* Li in Ag at 600 K: ML-r2SCAN meta-GGA grain boundary segregation free energy -0.09 eV